Estimated by a model fitted to DFT

With ML-estimated r2SCAN+rVV10, we obtain for LaRu2 (110) on a Bi2OS2 (001) substrate (remark: this method failed a lab check: work of separation) an ideal work of separation of 2.25 J/m2.
With ML-estimated r2SCAN+rVV10, we obtain for Ti2O (10-10) on a ScPO4 (110) substrate (remark: this method failed a lab check: work of separation) an ideal work of separation of 2.03 J/m2.
Calculations on YGe3 (010) on a MnPt (101) substrate with ML-estimated r2SCAN+rVV10 yield an ideal work of separation of 2.92 J/m2.
With ML-estimated r2SCAN+rVV10, we obtain for Ce(001) on ZnAl2O4(001) (spinel structure) (remark: this method failed a lab check: a work of adhesion's change between two substrates) an ideal work of separation of 1.79 J/m2.
Calculations on ScNiBi (110) on a PbSe (110) substrate with ML-estimated r2SCAN+rVV10 yield an ideal work of separation of 1.8 J/m2.
Calculations on Imm2 Cu2SnTe3(010) on Fm-3m Mg2Si(110) with ML-estimated r2SCAN+rVV10 (remark: this method failed a lab check: work of separation) yield an ideal work of separation of 1.25 J/m2.
Calculations on Ti2InN (0001) on a Ni2B (110) substrate with ML-estimated r2SCAN+rVV10 yield an ideal work of separation of 4.99 J/m2.
Calculations on Pd (111) on a CaCd2P2 (0001) substrate with ML-estimated r2SCAN+rVV10 (remark: this method failed a lab check: work of separation) yield an ideal work of separation of 2.19 J/m2.
With ML-estimated r2SCAN+rVV10, we obtain for HfSe3 (101) on an As2Te3 (001) substrate an ideal work of separation of 0.33 J/m2.
Calculations on YFeO3 (100) on an AlP (110) substrate with ML-estimated r2SCAN+rVV10 yield an ideal work of separation of 2.17 J/m2.
Calculations on Hf3AlN (010) on a Ni3P (101) substrate with ML-estimated r2SCAN+rVV10 yield an ideal work of separation of 4.71 J/m2.
Calculations on the interface between Sr (111) and Si-terminated Ti3SiC2 (0001) with ML-estimated r2SCAN+rVV10 (remark: this method has passed no lab check, and failed one on pairs that react) yield an ideal work of separation of 2.26 J/m2.
With ML-estimated r2SCAN+rVV10, we obtain for Pm-3m ZrRu(111) on P2/c ScTaO4(010) (remark: this method failed a lab check: work of separation) an ideal work of separation of 1.9 J/m2.
Calculations on Na3Sb (10-10) on an YScO3 (110) substrate with ML-estimated r2SCAN+rVV10 yield an ideal work of separation of 1.1 J/m2.
Calculations on NbTe2 (20-1) on a Li (110) substrate with ML-estimated r2SCAN+rVV10 yield an ideal work of separation of 1.56 J/m2.
With ML-estimated r2SCAN+rVV10, we obtain for SiS2 (010) on a rhombohedral LaAlO3 (10-14) substrate an ideal work of separation of 0.44 J/m2.
With ML-estimated r2SCAN+rVV10, we obtain for the interface between Au (001) and C49-type TiSi2 (111) (remark: this method has passed no lab check, and failed one on pairs that react) an ideal work of separation of 2.25 J/m2.
Calculations on Mo3B2 (201) on a PdAs2 (110) substrate with ML-estimated r2SCAN+rVV10 yield an ideal work of separation of 2.95 J/m2.
With ML-estimated r2SCAN+rVV10, we obtain for monoclinic Al2O3 (100) on a BaCu2O2 (001) substrate an ideal work of separation of 0.91 J/m2.
With ML-estimated r2SCAN+rVV10, we obtain for Im-3m Li(110) on Cmcm Nb2B3(010) an ideal work of separation of 2.1 J/m2.
Calculations on YB2 (10-11) on a CdTe (100) substrate with ML-estimated r2SCAN+rVV10 (remark: this method failed a lab check: work of separation) yield an ideal work of separation of 1.29 J/m2.
With ML-estimated r2SCAN+rVV10, we obtain for CuAl2 (211) on a fcc Co (100) substrate an ideal work of separation of 4.18 J/m2.
Calculations on YH2 (111) on an InGaSb2 (100) [zincblende (110)] substrate with ML-estimated r2SCAN+rVV10 (remark: this method failed a lab check: work of separation) yield an ideal work of separation of 1.2 J/m2.
With ML-estimated r2SCAN+rVV10, we obtain for AlB2 (0001) on a MoSi2 (101) substrate an ideal work of separation of 2.81 J/m2.